Approximate values from a learned model for known or invented materials (not simulated directly)

* SrIn2O4 (100) (Pnma)/La2O2Se (0001) (P-3m1) junction: ML-r2SCAN+rVV10 with HSE06 band edges band offset VBM(SrIn2O4) − VBM(La2O2Se) -2.0 eV
* PdSnF6 [R-3]: ML-DFT-HSE06 ion-clamped dielectric constant 2.4
* MgSc2Si3O10 [Pnc2], (010) surface, from the bulk band edges: ML-DFT-r2SCAN ionization potential 8.0 eV
* (10-1)-oriented MoSr2MgO6 double perovskite surface [P2_1/c, monoclinic], from the bulk band edges: ML-r2SCAN+U ionization potential 6.7 eV
* WLa6O12 [R-3, rhombohedral], niobium at the tungsten position, in the growth that favours it most: ML-r2SCAN with HSE06 band edges (remark: further charges may be stable) formation energy with the Fermi level at midgap -0.1 eV
* a-(Nb2O5)0.786(BaO)0.214: ML-r2SCAN with HSE06's shift (remark: a learned potential made the glass; this method failed a lab check) estimated Tauc band gap 4.2 eV
* a-Ge21Te79: ML-DFT-HSE06 (remark: a learned potential made the glass) estimated bandgap without tail states 1.2 eV
* film of Sn (100) on CaF2 (110) (fluorite type): ML-r2SCAN+rVV10 with HSE06 band edges n-type Schottky barrier height 4.4 eV
* largely disordered PtTi deposited on amorphous HfO2: ML-DFT-r2SCAN (remark: a learned potential made the glass; this method failed a lab check) effective work function (EWF) 3.9 eV
* barium hexafluorophosphate [C2/c, monoclinic]: ML-r2SCAN and r2SCAN+rVV10 ion-clamped dielectric constant 1.9
* PdAl2 [Fm-3m], (311) surface: ML-DFT-r2SCAN WF 4.2 eV
* a-Zr9Se91: ML-r2SCAN+rVV10 (remark: a learned potential made the glass) density 4.3 g cm⁻³
* ThSiSe4 [I4_1/amd, tetragonal]: ML-DFT-HSE06 estimated bandgap 2.4 eV
* SrYMgCoO6 [Pc]: ML-DFT-r2SCAN formation enthalpy -2.5 eV/atom
* amorphous La67Au23Hf10 oxide: ML-r2SCAN+rVV10 (remark: a learned potential made the glass) Young's modulus of elasticity 78 GPa
* GeTe (111) (Fm-3m)/Mo2GaC (0001) (P6_3/mmc) interface: ML-r2SCAN+rVV10 (remark: this method failed a lab check) work per unit area to separate the interface into two free surfaces 2.8 J/m2